tetragonal NaO₄Tc (space group I4₁/a) by ML-DFT-r2SCAN → m* (hole polaron) 14.0 m₀
trigonal GaGeP (space group P3m1) by ML-DFT-r2SCAN → m* (hole polaron) 0.304 m₀